Machine-learning estimates, not calculations

{"compound": "SiC(100) [F-43m]/NdSe2(100) [P2_1/c] interface", "method": "surrogate r2SCAN+rVV10", "ideal work of separation [J m⁻²]": 2.42}
{"compound": "FeCo(110) [Pm-3m]/Cu2MgSiS4(010) [Pmn2_1] interface", "method": "surrogate r2SCAN+rVV10", "remark": "this method failed a lab check: work of separation", "ideal work of separation [J m⁻²]": 1.58}
{"compound": "Ag(111) [Fm-3m]/P2O5(100) [Pnma] interface", "method": "surrogate r2SCAN+rVV10", "remark": "this method failed a lab check: work of separation", "ideal work of separation [J m⁻²]": 0.22}
{"compound": "Pm-3m TmIn3(110) on P42/mnm ZnSb2O6(100)", "method": "surrogate r2SCAN+rVV10", "remark": "this method failed a lab check: work of separation", "ideal work of separation [J m⁻²]": 2.93}